Crystal; Symmetry; Method; G [GPa]
holmium niobium oxide Ho3NbO7; P2_1/c, monoclinic; ML-DFT-r2SCAN; 84